A fitted model's guesses for materials that may not exist.

Q: What does ML-DFT (r2SCAN) give for Ga4GeTe4(100) (space group Pa-3)?
A: The valence band maximum below the vacuum level is 5.20 eV.

Q: What does ML-r2SCAN+U give for AlPbNaF6 (space group P-31c)?
A: The E_form is -3.30 eV/atom.

Task: estimate the ML-r2SCAN+rVV10 result for double-layer CoTe (remark: this method failed a lab check).
Answer: work of separation W_sep 0.368 J m⁻²

Q: What does ML-DFT (r2SCAN) give for LuPdGa (space group F-43m)?
A: The shear modulus is 20.5 GPa.

Task: estimate the ML-DFT (r2SCAN) result for the amorphous ZrO2/Au3Nb interface, with 2 interfacial O atoms per nm² (remark: a learned potential made the glass).
Answer: W_sep (unrelaxed) 2.22 J m⁻²

Task: estimate the ML-PBEsol+SOC result for AlNi9Y2 (space group Cmmm).
Answer: room-temperature resistivity 19.8 μΩ·cm

Task: estimate the ML-hybrid DFT (HSE06) result for CrH16C8Ga2Br2(010) (space group P-1) (from the bulk band edges).
Answer: valence band maximum below the vacuum level 4.66 eV

Q: What does ML-r2SCAN+rVV10 give for ScCaSe2 (space group P4/nmm)?
A: The shear modulus is 45.3 GPa.

Q: What does ML-r2SCAN+rVV10 give for Pnma SnSe(100) on Pm-3m BaZrO3(110) (remark: this method failed a lab check)?
A: The W_sep is 0.59 J m⁻².

Q: What does ML-r2SCAN+rVV10 give for PbSnGaInCs4 (space group C222)?
A: The shear modulus is 6.3 GPa.

Q: What does ML-RPBE give for Bi2CaO4(10-11) (space group R-3m)?
A: The DFT (RPBE) adsorption energy for H* is 0.47 eV.

Q: What does ML-r2SCAN with hybrid band edges give for the Si–amorphous Si0.8Sr0.2O1.8 interface (remark: a learned potential made the glass; this method failed a lab check)?
A: The CBO (barrier for electrons) is 2.44 eV.

Q: What does ML-r2SCAN+rVV10 give for TcH2Br6 (space group C2/c)?
A: The hole effective mass is 6.6 mₑ.

Q: What does ML-r2SCAN+rVV10 with HSE06 band edges give for a PrCd(111) [Pm-3m] contact to HgCdO2(100) [C2/m] (remark: this method failed a lab check; 4f levels left out)?
A: The n-type Schottky barrier is -0.20 eV.

Q: What does ML-DFT (r2SCAN) give for the interface between TaSi2 and CdS(0001)?
A: The specific interfacial energy is 1.31 J m⁻².

Q: What does ML-r2SCAN+rVV10 give for amorphous Zn19Sb6Te69Se6 (remark: a learned potential made the glass)?
A: The tensile modulus is 23.0 GPa.

Q: What does ML-DFT (r2SCAN) give for the amorphous Al2O3/Ir3Au interface (remark: a learned potential made the glass; this method failed a lab check)?
A: The effective work function is 4.95 eV.

Task: estimate the ML-DFT (r2SCAN) result for amorphous SiO2/HfO2 with an oxide layer of 75% Li and 25% Sc (remark: a learned potential made the glass; this method failed a lab check; the HfO2 is largely crystalline).
Answer: ΔVth -0.715 V

Task: estimate the ML-r2SCAN+rVV10 result for a neutral Bi vacancy in BiTaY2 (space group Pnma) (Bi-rich).
Answer: ΔEf 3.91 eV

Q: What does ML-r2SCAN+rVV10 give for glassy Te0.49S0.33Mg0.18 (remark: a learned potential made the glass)?
A: The E_form is -0.34 eV/atom.

Q: What does ML-hybrid DFT (HSE06) give for In2MgI4 (space group P42/mbc)?
A: The high-frequency dielectric constant is 5.56.

Q: What does ML-DFT (r2SCAN) give for the amorphous HfO2/crystalline MoZr interface (remark: a learned potential made the glass; this method failed a lab check)?
A: The effective work function is 3.64 eV.

Task: estimate the ML-r2SCAN+rVV10 result for glassy In0.74La0.26Ox (remark: a learned potential made the glass).
Answer: tensile modulus 95 GPa

Task: estimate the ML-r2SCAN+rVV10 result for Cd(0001) in contact with MoO2(010) (remark: this method failed a lab check).
Answer: W_sep 0.62 J m⁻²

Task: estimate the ML-DFT (r2SCAN) result for CoFeGe2 (space group Pm-3m).
Answer: E_form 0.16 eV/atom

Task: estimate the ML-DFT (r2SCAN) result for a neutral O vacancy in Cr2Sc2Ba3As2O5 (space group I4/mmm) (O-rich).
Answer: ΔEf 5.67 eV

Task: estimate the ML-DFT (r2SCAN) result for normal spinel nickel aluminate(110) (from the bulk band edges).
Answer: valence band maximum below the vacuum level 6.10 eV

Task: estimate the ML-DFT (r2SCAN) result for largely disordered LaMo on amorphous ZrO2 (remark: a learned potential made the glass; this method failed a lab check).
Answer: effective work function 3.50 eV

Q: What does ML-DFT (r2SCAN) give for MnCa2H6 (space group Fm-3m)?
A: The CBM effective mass is 2.9 mₑ.

Task: estimate the ML-r2SCAN+D4 result for Mg3CuTe2Pt (space group Pmn21).
Answer: E_form -0.67 eV/atom

Q: What does ML-r2SCAN+rVV10 give for In3Co3P4 (space group P1)?
A: The bulk modulus B0 is 115 GPa.

Q: What does ML-r2SCAN+rVV10 with HSE06 band edges give for antisite Mn on the Ti sublattice in TiMn2Na2S6 (space group C2/m) (in the growth that favours it most) (remark: further charges may be stable)?
A: The defect formation enthalpy with the Fermi energy at midgap is -0.03 eV.